compound	space group	system	theory	remark	result
CsLi2ScBr6	R-3m	-	ML-r2SCAN+rVV10	-	effective hole mass 1.90 m0
orthorhombic sodium magnesium bromide (NaMg2Br5)	Pna21	(0 1 0)-oriented surface	ML-r2SCAN+rVV10	-	surface energy per unit area 0.32 J/m²
germanium-arsenic-tellurium-selenium glass (45 at.% Ge, 13 at.% As, 36 at.% Te and 6 at.% Se)	-	-	ML-r2SCAN+rVV10	a learned potential made the glass	modulus of elasticity in tension 30.9 GPa
rhombohedral S5O7F	R3m	-	ML-r2SCAN+U	-	m_e* 9.2 m0
orthorhombic tantalum chromium silicide (Ta2Cr4Si5)	Ibam	-	ML-r2SCAN, quasi-harmonic to first order	-	average linear CTE at 300 K (r2SCAN) 8.6 ppm/K
triclinic Al2SiO5	P-1	Mg replacing Al (Mg_Al)	ML-r2SCAN with HSE06 band edges	further charges may be stable	acceptor ionization energy (0/-) 1.63 eV
Ba0.5Ca0.5Zr0.75Hf0.25O3/KNbO3 heterostructure, strained to CaSnO3 (001)	-	-	an ML model of a dielectric-dependent hybrid + spin-orbit coupling	this method failed a lab check	ΔE_v (Ba0.5Ca0.5Zr0.75Hf0.25O3 relative to KNbO3) -0.34 eV
orthorhombic copper zinc silicide (Cu5ZnSi)	Cmcm	-	ML-DFT-r2SCAN	-	B_0 145 GPa
orthorhombic Ca₂Sn	-	Er atom occupying a Sn lattice site, in the growth that favours it most	ML-r2SCAN with HSE06 band edges	further charges may be stable	energy of defect formation with the Fermi level at the gap centre 1.67 eV
rhombohedral strontium aluminum selenide (Sr3Al2Se6)	R-3m	-	ML-r2SCAN+rVV10	-	B_0 34.9 GPa
amorphous W38La31Ti31 oxide	-	-	ML-DFT-r2SCAN	a learned potential made the glass	low-frequency dielectric constant 18.1
gold in aluminum at 700 K	-	-	ML-DFT-r2SCAN	-	ΔG_seg (bulk → GB) -0.44 eV